Output of a DFT surrogate for real and hypothetical materials (not calculations).

Calculations on monolayer arsenene on Ga(010) with ML-r²SCAN+rVV10 with HSE06 band edges (remark: this method failed a lab check) yield a Schottky barrier Φ_n of 0.7 eV.